According to ML-HSE06+D3, orthorhombic Cu₃CrTe₂S₂ in Cmm2 has an estimated band gap of 0.03 eV.
According to ML-HSE06, monoclinic BaAgAsTe₃ in P2₁/m has an estimated band gap of 0.93 eV.
At the ML-HSE06 level, monoclinic La₃IrGe₃ in C2/m shows an estimated band gap of 0.00 eV.
At the ML-HSE06 level, cubic Y₈Co₃PbAu₆ in F4̄3m shows an estimated band gap of 0.00 eV.
According to ML-HSE06, monoclinic Sr₆Mg₃Mo₂WO₁₈ in P2₁/m has an estimated band gap of 3.51 eV.
According to ML-HSE06, orthorhombic HfTiNbC₃ in Imm2 has an estimated band gap of 0.00 eV.
At the ML-HSE06 level, CsAgCe2S4 in Cmcm shows an estimated band gap of 2.29 eV.
According to ML-HSE06, ZnScInSe3 in P21/m has an estimated band gap of 1.57 eV.
According to ML-HSE06, orthorhombic Sc₆In₂RuPtRh₂ in Fmmm has an estimated band gap of 0.00 eV.
According to ML-HSE06 with spin-orbit coupling, monoclinic TaPd₂Ag in P2 has an estimated band gap of 0.00 eV.
According to ML-G0W0 with spin-orbit coupling, LaTiClF6 in Pnma has an estimated band gap of 6.26 eV.
According to ML-HSEsol, tetragonal ZnIn₂SnSb₄ in I4̄2m has an estimated band gap of 0.35 eV.
At the ML-HSE06 level, Na2MgFe3SiO8 in Cmm2 shows an estimated band gap of 2.23 eV.
At the ML-DD-RSH-CAM with spin-orbit coupling level, K2GeMo6O15 in P-1 shows an estimated band gap of 2.32 eV.
According to ML-HSE06, monoclinic K₆TiMnCo₂O₁₀ in C2/m has an estimated band gap of 3.02 eV.
According to ML-evGW0, Li7SbAl8O16 in R-3m has an estimated band gap of 3.36 eV.